Rough figures, taken from calculations and perturbed at random

| Compound | Symmetry | System | Method | Result |
|---|---|---|---|---|
| monoclinic HfO2 | P21/c | nearest-neighbor pair of a tantalum atom occupying a hafnium site and substitutional aluminum on the hafnium sublattice | approximate HSE06 | binding energy associated with Al_Hf(-1) + Ta_Hf(-1) → Al_Hf–Ta_Hf(-2) 0.31 eV |
| C | Fd-3m | interstitial S with charge 0, diamond-cubic | approximate HSE06 | long-range migration barrier (in all three dimensions) 3.52 eV |
| zinc-blende InP | - | Cd on In's site next to S on P's site | approximate HSE06 | complex binding energy, Cd_In(-1) + S_P(+1) → Cd_In–S_P(0) 0.72 eV |
| β-Ga2O3 | - | O_i defect immediately neighbouring Ti on the Ga sublattice | approximate HSE06 | binding energy (positive if they attract) (between neutral defects) 1.12 eV |